Estimated by a model fitted to DFT

Within ML-HSE06, N_Si-Cu_i in zinc-blende SiGe (chemically ordered alloy) is found to have a binding energy (positive if they attract) (between neutral defects) of 1.6 eV.